Surrogate-model predictions

NdPO₄ (010) [P2₁/c]/BaS (100) [Fm3̄m] junction by estimated r²SCAN+rVV10 => work of separation 0.5 J/m²
TbHg (100) [Pm3̄m]/AgBr (100) [Fm3̄m] junction by estimated r²SCAN+rVV10 (remark: this method failed a lab check: work of separation) => work of separation 2.2 J/m²
TbZn (100) [Pm3̄m]/Cu (111) [Fm3̄m] junction by estimated r²SCAN+rVV10 => work of separation 3 J/m²
ZnTe (111)B [F4̄3m]/BN (0001) [P6₃/mmc] junction by estimated r²SCAN+rVV10 => work of separation 0.3 J/m²
C2/m As2Te3(001) on I4/mmm Ba2PbO4(112) by estimated r²SCAN+rVV10 => work of separation 0.8 J/m²
Au (110) [Fm3̄m]/CuAl (001) [C2/m] junction by estimated r²SCAN+rVV10 => work of separation 2.8 J/m²
Sb (0001) coating on YVO₄ (100) by estimated r²SCAN+rVV10 (remark: this method failed a lab check: a work of adhesion's change between two substrates) => work of separation 0.4 J/m²
CsAu (100) [Pm3̄m]/PdP₂O₆ (010) [Pmna] junction by estimated r²SCAN+rVV10 => work of separation 0.8 J/m²
ZnO (101̄0) [P6₃mc]/La₂GeI₂ (0001) [R3̄m] junction by estimated r²SCAN+rVV10 => work of separation 0.3 J/m²
MgMoN₂ (101̄0) [P6₃/mmc]/BiOCl (001) [P4/nmm] junction by estimated r²SCAN+rVV10 => work of separation 0.7 J/m²
Im-3m Nb(110) on R-3m LaCuO2(11-20) by estimated r²SCAN+rVV10 (remark: this method failed a lab check: work of separation) => work of separation 1.6 J/m²
C2/m Ca3V2O8(201) on P4/nbm BaAl2Te4(100) by estimated r²SCAN+rVV10 => work of separation 0.5 J/m²
Ni₃C (101̄4) [R3̄c]/CuBr (110) [F4̄3m] junction by estimated r²SCAN+rVV10 (remark: this method failed a lab check: work of separation) => work of separation 1.6 J/m²
TiO (201) [C2/m]/BaSnO₃ (110) [Pm3̄m] junction by estimated r²SCAN+rVV10 (remark: this method failed a lab check: work of separation) => work of separation 3.3 J/m²
NbO (100) [Pm3̄m]/Ta (100) [Im3̄m] junction by estimated r²SCAN+rVV10 => work of separation 4 J/m²
Ibam V6Si5(110) on Im-3m Li(111) by estimated r²SCAN+rVV10 => work of separation 2.1 J/m²
Nb₅Si₃ (100) [I4/mcm]/Al (111) [Fm3̄m] junction by estimated r²SCAN+rVV10 => work of separation 3.5 J/m²
Pd₄Se (100) [P4̄2₁c]/Cu₂ZnSnS₄ (001) [I4̄] junction by estimated r²SCAN+rVV10 (remark: this method failed a lab check: work of separation) => work of separation 1.9 J/m²
Fd-3m Ge(110) on Fm-3m Rb2PtCl6(110) by estimated r²SCAN+rVV10 => work of separation 0.6 J/m²
Pt₂Si (101) [I4/mmm]/CdSe (112̄0) [P6₃mc] junction by estimated r²SCAN+rVV10 (remark: this method failed a lab check: work of separation) => work of separation 1.2 J/m²
Cr₅B₃ (112) [I4/mcm]/NiB (111) [Cmcm] junction by estimated r²SCAN+rVV10 => work of separation 4.7 J/m²
Sc₅Si₃ (0001) [P6₃/mcm]/CsN₃ (100) [I4/mcm] junction by estimated r²SCAN+rVV10 (remark: this method failed a lab check: work of separation) => work of separation 1.2 J/m²
Nb₃Pt (110) [Pm3̄n]/ZrMo₂ (100) [Fd3̄m] junction by estimated r²SCAN+rVV10 => work of separation 4.7 J/m²
ZnS (100) [F4̄3m]/CoAsS (010) [Pca2₁] junction by estimated r²SCAN+rVV10 => work of separation 0.9 J/m²
Im-3m Fe(110) on Pm-3m Ni3Si(110) by estimated r²SCAN+rVV10 => work of separation 4.6 J/m²
ScGe (010) [Cmcm]/Th₃N₄ (0001) [R3̄m] junction by estimated r²SCAN+rVV10 (remark: this method failed a lab check: work of separation) => work of separation 1.5 J/m²
MgIn₂S₄ (100) [Fd3̄m]/Rb₂Se₃ (010) [Cmc2₁] junction by estimated r²SCAN+rVV10 => work of separation 0.6 J/m²
R-3c Ga2O3(01-12) on R-3c NdAlO3(11-20) by estimated r²SCAN+rVV10 => work of separation 1.5 J/m²
P6/mmm VB2(10-11) on P63/mmc PtSn(10-10) by estimated r²SCAN+rVV10 => work of separation 1.6 J/m²
Ni (100) [Fm3̄m]/BaAg₅ (112̄1) [P6/mmm] junction by estimated r²SCAN+rVV10 => work of separation 2.6 J/m²
ZrTe₃ (001) [P2₁/m]/BaMoO₃ (100) [Pm3̄m] junction by estimated r²SCAN+rVV10 => work of separation 1.1 J/m²
La (111) coating on rutile-structured GeO₂ (110) by estimated r²SCAN+rVV10 (remark: this method failed a lab check: a work of adhesion's change between two substrates) => work of separation 2.8 J/m²